Calculated results with some random noise added

{"formula": "α-Al2O3", "case": "Ca on Al's site next to interstitial Cu", "xc": "approximate HSE06", "remark": "Ca_Al–Cu_i(+3) may not be converged", "ε(+3/+2) above the valence band maximum [eV]": 0.7}